Estimates from a network trained on simulations for materials that may not exist (not simulated directly).

* La2SiO5(−101)–Cu3Au(111) interface: ML-r²SCAN+rVV10 (remark: this method failed a lab check) ideal work of separation (W_sep) 0.89 J/m2
* Sn(100) on CaO(001) (rock salt structure): ML-r²SCAN+rVV10 (remark: this method failed a lab check) ideal work of separation (W_sep) 0.59 J/m2
* Ni2B(101)–Pt(111) interface: ML-r²SCAN+rVV10 (remark: this method failed a lab check) ideal work of separation (W_sep) 4.27 J/m2
* La(111) on RuSi(110) (caesium chloride structure): ML-r²SCAN+rVV10 (remark: this method failed a lab check) ideal work of separation (W_sep) 3.07 J/m2
* corundum-structured Ga2O3(11−20)–Ag(111) interface: ML-r²SCAN+rVV10 (remark: this method failed a lab check) ideal work of separation (W_sep) 0.86 J/m2
* TaN-ended Ta2N(11−21)–Ru(0001) interface: ML-r²SCAN+rVV10 (remark: this method failed a lab check) ideal work of separation (W_sep) 4.96 J/m2
* Nb2C(01−12)–CuAu(101) interface: ML-r²SCAN+rVV10 (remark: this method failed a lab check) ideal work of separation (W_sep) 3.17 J/m2
* Ti-ended Ti2SC(0001)–Au(111) interface: ML-r²SCAN+rVV10 (remark: this method failed a lab check) ideal work of separation (W_sep) 4.22 J/m2
* CuAu(101) on TiSi2(010) (C54 structure): ML-r²SCAN+rVV10 (remark: this method failed a lab check) ideal work of separation (W_sep) 2.72 J/m2
* TiAl-ended Ti3AlN(111)–NiAl(110) interface: ML-r²SCAN+rVV10 (remark: this method failed a lab check) ideal work of separation (W_sep) 4.02 J/m2
* W-ended W2B(001)–Sb(0001) interface: ML-r²SCAN+rVV10 (remark: this method failed a lab check) ideal work of separation (W_sep) 2.12 J/m2
* Ga(010) on MoB(110) (α-MoB structure): ML-r²SCAN+rVV10 (remark: this method failed a lab check) ideal work of separation (W_sep) 2.61 J/m2
* SrO(110)–In(101) interface: ML-r²SCAN+rVV10 (remark: this method failed a lab check) ideal work of separation (W_sep) 1.27 J/m2
* Ti5Si3(10−10)–Cu(111) interface: ML-r²SCAN+rVV10 (remark: this method failed a lab check) ideal work of separation (W_sep) 3.42 J/m2
* Pt(111) on Nb-ended Nb2AlC(0001) (211 MAX structure): ML-r²SCAN+rVV10 (remark: this method failed a lab check) ideal work of separation (W_sep) 6.06 J/m2
* PtCoO2(01−12)–V(110) interface: ML-r²SCAN+rVV10 (remark: this method failed a lab check) ideal work of separation (W_sep) 4.52 J/m2
* Sr2TiO4(001)–Au(111) interface: ML-r²SCAN+rVV10 (remark: this method failed a lab check) ideal work of separation (W_sep) 0.82 J/m2
* Li2SiO3(100)–CuPd(110) interface: ML-r²SCAN+rVV10 (remark: this method failed a lab check) ideal work of separation (W_sep) 0.63 J/m2
* Mo2C(101)–Pt3Sn(111) interface: ML-r²SCAN+rVV10 (remark: this method failed a lab check) ideal work of separation (W_sep) 3.57 J/m2
* NbB(111)–Ni(111) interface: ML-r²SCAN+rVV10 (remark: this method failed a lab check) ideal work of separation (W_sep) 4.63 J/m2
* TaSi2(0001)–Ru(0001) interface: ML-r²SCAN+rVV10 (remark: this method failed a lab check) ideal work of separation (W_sep) 5.45 J/m2
* Cu3Au(111) on NaCl(001) (rock salt structure): ML-r²SCAN+rVV10 (remark: this method failed a lab check) ideal work of separation (W_sep) 0.40 J/m2
* Al-ended AlB2(0001)–Pt(111) interface: ML-r²SCAN+rVV10 (remark: this method failed a lab check) ideal work of separation (W_sep) 4.55 J/m2
* Ir(001) on MoN(0001) (δ-MoN structure): ML-r²SCAN+rVV10 (remark: this method failed a lab check) ideal work of separation (W_sep) 4.10 J/m2
* Nb-ended NbB2(0001)–Ni(001) interface: ML-r²SCAN+rVV10 (remark: this method failed a lab check) ideal work of separation (W_sep) 5.61 J/m2
* TaC(001)–Ni(111) interface: ML-r²SCAN+rVV10 (remark: this method failed a lab check) ideal work of separation (W_sep) 3.42 J/m2
* KCl(001)–TiN(001) interface: ML-r²SCAN+rVV10 (remark: this method failed a lab check) ideal work of separation (W_sep) 0.30 J/m2
* C49-structured TiSi2(111)–Fe(110) interface: ML-r²SCAN+rVV10 (remark: this method failed a lab check) ideal work of separation (W_sep) 3.77 J/m2
* Si-ended W5Si3(110)–Ni(001) interface: ML-r²SCAN+rVV10 (remark: this method failed a lab check) ideal work of separation (W_sep) 4.25 J/m2
* TaB(101)–Ta(110) interface: ML-r²SCAN+rVV10 (remark: this method failed a lab check) ideal work of separation (W_sep) 4.90 J/m2
* α-cristobalite-structured SiO2(001)–Bi(0001) interface: ML-r²SCAN+rVV10 (remark: this method failed a lab check) ideal work of separation (W_sep) 0.75 J/m2
* Si-ended La2SiO5(010)–Sn(100) interface: ML-r²SCAN+rVV10 (remark: this method failed a lab check) ideal work of separation (W_sep) 0.54 J/m2